Machine-learning estimates, not calculations

crystal & theory & interfacial work of separation [J/m2] \\
\hline
cubic ytterbium(111)/A15 Nb$_3$Au(111) stack & ML-r²SCAN+rVV10 & 2.75 \\
tetragonal ditantalum boride (001)/tetragonal ditungsten boride (001) stack & ML-r²SCAN+rVV10 & 7.78 \\